Estimates for ideal, clean interfaces

According to ML-predicted r2SCAN+rVV10, TiO(201) (C2/m) on LaZn5(10-10) (P6/mmm) has a work of interfacial separation of 2.18 J/m2.

At the ML-predicted r2SCAN+rVV10 level, Mo3Te4(10-11) (R-3) on BaSiF6(10-10) (R-3m) (remark: this method failed a lab check: work of separation) shows a work of interfacial separation of 0.36 J/m2.